Estimated by a model fitted to DFT

With estimated HSE06 hybrid DFT, we obtain for a defect pair of Si-site Sr and Si-site Al in alpha-quartz SiO$_2$ in No. 154 an E$_{bind}$ for (Al$_{Si}$-Sr$_{Si}$)$^{3-}$ from Al$_{Si}^{-}$ + Sr$_{Si}^{2-}$ (energy released on pairing) of -1.81 eV.
With ML-predicted r2SCAN meta-GGA, we obtain for Ti migration by the interstitial mechanism in ZnSe in F-43m (zinc-blende, charge +4) a migration barrier of 1.69 eV.
With estimated HSE06 hybrid DFT, we obtain for a defect pair of interstitial Na and interstitial Co in Si (remark: shallow levels aren't counted) a (+/0) thermodynamic transition level above the valence band edge of 1.02 eV.
Calculations on Ca on Al's site next to Sc on La's site in rhombohedral LaAlO3 in R-3c with surrogate HSE06 hybrid DFT (remark: shallow levels aren't counted) yield a (0/-) thermodynamic transition level above the valence band edge of 0.76 eV.
Calculations on a defect pair of O-site C and Mg-site Be in MgO with ML-HSE06 hybrid DFT (remark: shallow levels aren't counted) yield a (-/2-) thermodynamic transition level above the valence band edge of 4.3 eV.
With ML-predicted HSE06 hybrid DFT, we obtain for a defect pair of Ga-site Na and Ga-site Al in GaN an E$_{bind}$ for (Al$_{Ga}$-Na$_{Ga}$)$^{-}$ from Al$_{Ga}^{0}$ + Na$_{Ga}^{-}$ (energy released on pairing) of 0.09 eV.
Calculations on Ni on Si's site next to interstitial Cr in Si2N2O in Cmc21 with ML-predicted HSE06 hybrid DFT yield an E$_{bind}$ for (Ni$_{Si}$-Cr$_{i}$)$^{0}$ from Ni$_{Si}^{-}$ + Cr$_{i}^{+}$ (energy released on pairing) of 2.3 eV.
Calculations on Mg$_{i}$ migration in θ-Al$_2$O$_3$ in No. 12 (q = 0) with ML-r2SCAN meta-GGA yield a migration barrier of 0.59 eV.
Calculations on a defect pair of a missing N atom and N-site Cl in AlN with ML-HSE06 hybrid DFT yield an E$_{bind}$ for (Cl$_{N}$-V$_{N}$)$^{+}$ from Cl$_{N}^{+}$ + V$_{N}^{0}$ (energy released on pairing) of 1.82 eV.
With ML-estimated HSE06 hybrid DFT, we obtain for a defect pair of Sn-site Re and Sn-site Cd in α-SnO an E$_{bind}$ for neutral defects (energy released on pairing) of 1.36 eV.
With ML-HSE06 hybrid DFT, we obtain for a defect pair of Hf-site Sc and Hf-site Fe in baddeleyite-type HfO$_2$ (remark: shallow levels aren't counted) a (2-/3-) thermodynamic transition level above the valence band edge of 3.63 eV.
With ML-HSE06 hybrid DFT, we obtain for Te on O's site next to Ti on Hf's site in HfZrO4 in Pc (an ordered alloy) an E$_{bind}$ for E$_F$ at midgap (energy released on pairing) of 0.98 eV.